Surrogate-model predictions

formula & symmetry & system & theory & result \\
\hline
HfO2 & Pca21 & As on O's site next to interstitial Be & estimated HSE06 & binding energy of the complex (neutral pair from neutral constituents, energy released on pairing) 1.92 eV \\
hexagonal La$_{2}$O$_{3}$ & - & Be-Ni pair (Be$_{La}$–Ni$_{La}$) & ML-estimated HSE06 & binding energy of the complex ((Be$_{La}$-Ni$_{La}$)$^{•••}$ formed from Be$_{La}^{••}$ + Ni$_{La}^{•}$, energy released on pairing) 0.57 eV \\
θ-Al$_{2}$O$_{3}$ & C2/m & Mg-Re pair (Mg$_{Al}$–Re$_{Al}$) & ML-estimated HSE06 & binding energy of the complex (neutral pair from neutral constituents, energy released on pairing) 4.08 eV \\
wurtzite GaN & P6$_{3}$mc & Ca-Cu pair (Ca$_{Ga}$–Cu$_{i}$) & ML-estimated HSE06 & binding energy of the complex (p-type limit, E$_{F}$ = E$_{v}$, energy released on pairing) 0.91 eV \\
β-Si$_{3}$N$_{4}$ & - & Al-Al pair (Al$_{Si}$–Al$_{Si}$) & surrogate HSE06 & binding energy of the complex (n-type limit, E$_{F}$ = E$_{c}$, energy released on pairing) -0.75 eV \\
Si-I & - & Ag-Pd pair (Ag$_{Si}$–Pd$_{Si}$) & surrogate HSE06 & binding energy of the complex ((Ag$_{Si}$-Pd$_{Si}$)$^{•}$ formed from Ag$_{Si}^{×}$ + Pd$_{Si}^{•}$, energy released on pairing) 1.55 eV \\
α-quartz SiO$_{2}$ & P3$_{2}$21 & Mg-Se pair (Mg$_{Si}$–Se$_{O}$) & ML-estimated HSE06 & binding energy of the complex ((Mg$_{Si}$-Se$_{O}$)′ formed from Mg$_{Si}$′ + Se$_{O}^{×}$, energy released on pairing) 2.27 eV \\
zinc-blende GaAs & F$\bar{4}$3m & Sc-Si pair (Sc$_{Ga}$–Si$_{As}$) & surrogate HSE06 & binding energy of the complex ((Sc$_{Ga}$-Si$_{As}$)$^{×}$ formed from Sc$_{Ga}^{×}$ + Si$_{As}$′ + h⁺, energy released on pairing) 0.04 eV \\